Surrogate-model predictions for materials that may not exist (not simulated directly).

Formula  Space group  System  Functional  Remark  Result
Sc<sub>2</sub>Be<sub>2</sub>C<sub>2</sub>S  P-1  -  ML-r2SCAN and r2SCAN+rVV10  -  electronic permittivity 10.3
amorphous Zn56Ga35In9 oxide  -  -  ML-r2SCAN+rVV10  a learned potential made the glass  Young's modulus 97 GPa
Si4Te6PdSe3  Pc  -  ML-DFT (r2SCAN)  without LO-TO splitting  top optical phonon 476 cm⁻¹
In<sub>4</sub>SnTe<sub>7</sub>(100) surface  Pmn2<sub>1</sub>  -  ML-DFT (r2SCAN)  -  surface energy 0.20 J/m²
NiB on InGaP2(001)  -  -  ML-DFT (r2SCAN)  -  interface energy 0.84 J/m²
Zn<sub>22</sub>Te<sub>68</sub>Se<sub>10</sub> glass  -  -  ML-r2SCAN with HSE06's shift  a learned potential made the glass; this method failed a lab check  predicted Tauc gap 0.74 eV
titanium carbide  F-43m  interstitial S atom (S<sub>i</sub>)  an ML model of the study of a defect (r2SCAN, against HSE06's band edges)  further charges may be stable  defect's formation energy in mid-gap, under the growth that favours it 5.17 eV
Au(111)–Li<sub>2</sub>O(111) interface  -  -  ML-r2SCAN+rVV10 with HSE06 band edges  -  electron barrier 5.43 eV
BaTbMn<sub>2</sub>O<sub>5</sub>  P4/nmm  -  ML-r2SCAN+U  4f levels left out  predicted band gap 0.00 eV
CaIrLi  P6222  -  ML-DFT (r2SCAN)  -  bulk modulus 67 GPa
Si<sub>7</sub>Sb<sub>20</sub>S<sub>73</sub> glass  -  -  ML-r2SCAN+D3  a learned potential made the glass  formation energy -0.18 eV/atom
Rb<sub>3</sub>Tl<sub>3</sub>Zn<sub>2</sub>Pt<sub>2</sub>O<sub>12</sub>(001) surface  P-1  -  ML-DFT (r2SCAN)  -  ionization potential 2.35 eV
rubidium pentafluoroantimonate  Cmcm  temperature: 300 K  ML-DFT (r2SCAN)  -  isotopically pure lattice thermal conductivity 0.73 W/(m K)
amorphous Ge68La32 oxynitride with 43% N  -  -  ML-DFT (r2SCAN)  a learned potential made the glass  static dielectric constant 16.1
TiSe on Ge(110)  -  -  ML-r2SCAN with HSE06 band edges  this method failed a lab check  electron barrier 0.63 eV
crystalline Al<sub>3</sub>Y–HfO<sub>2</sub> interface  -  -  ML-DFT (r2SCAN)  a learned potential made the glass  unrelaxed work of separation 2.29 J/m²
Cs<sub>2</sub>ZnSe<sub>2</sub>(110) surface  Pc  -  ML-r2SCAN+rVV10  -  surface energy 0.25 J/m²
calcium molybdate  I4<sub>1</sub>/a  Li-for-Ca substitution (Li<sub>Ca</sub>), at the chemical potential limit most favorable to the defect  ML-r2SCAN with HSE06 band edges  further charges may be stable  formation energy with Fermi level in mid gap 0.93 eV
cubic Cs2PtCl6(111) with a cubic Ir(111) overlayer  -  -  ML-r2SCAN+rVV10 with HSE06 band edges  this method failed a lab check  electron barrier 0.67 eV
junction between InP and Al<sub>0.4375</sub>Ga<sub>0.5625</sub>Sb (substrate: GaSb(001))  -  -  ML-HSE06 with spin–orbit coupling  this method failed a lab check  hole barrier from the first layer into the second -0.65 eV
CaRu<sub>2</sub>Ge<sub>2</sub>  I4/mmm  -  ML-DFT (r2SCAN)  -  plasma frequency 2.97 eV
Al0.5Ga0.5Sb/In0.875Al0.125As0.6875P0.3125 on InP(001)  -  -  ML-HSE06 with spin–orbit coupling  this method failed a lab check  hole barrier from the first layer into the second 0.79 eV
ScGa<sub>2</sub> in contact with ZnS(110)  -  -  ML-DFT (r2SCAN)  -  interface energy -0.09 J/m²
La<sub>2</sub>MgIn(102) surface  Pmmm  -  ML-DFT (r2SCAN)  -  surface energy 0.85 J/m²
MoB on GaN(000-1)  -  -  ML-r2SCAN with HSE06 band edges  this method failed a lab check  electron barrier 0.36 eV
GaAs0.375Sb0.625/AlSb on In0.5Al0.5As0.5P0.5(001)  -  -  ML-HSE06 with spin–orbit coupling  this method failed a lab check  electron barrier from the first layer into the second -0.02 eV
Fe<sub>3</sub>Ru<sub>3</sub>P<sub>2</sub>(110) surface  P2<sub>1</sub>  -  ML-DFT (r2SCAN)  -  adsorption energy of O by r2SCAN -0.37 eV
Ba<sub>2</sub>NdCSBr<sub>5</sub>N<sub>3</sub>  Cm  -  ML-r2SCAN+rVV10  -  hole mass 5.4 m_e
Cu2CdSnSe2S2  C2  Dy on Cd's site  ML-hybrid DFT (HSE06)  further charges may be stable; 4f levels left out  transition level above valence band (+1/0) 0.85 eV
Al<sub>5</sub>P<sub>3</sub>S<sub>3</sub>(11-2) surface  Cm  -  ML-r2SCAN+rVV10  -  surface energy 0.93 J/m²
Ba<sub>2</sub>ZrSiO<sub>6</sub>  Fm-3m  -  ML-DFT (PBEsol)  -  shear modulus 108 GPa
junction between β-Al<sub>1.5</sub>In<sub>0.25</sub>Ga<sub>0.25</sub>O<sub>3</sub> and β-AlGaO<sub>3</sub> (substrate: β-Al<sub>1.5</sub>In<sub>0.25</sub>Ga<sub>0.25</sub>O<sub>3</sub>(001))  -  -  an ML model of a dielectric-dependent hybrid with spin–orbit coupling  this method failed a lab check  hole barrier from the first layer into the second -0.14 eV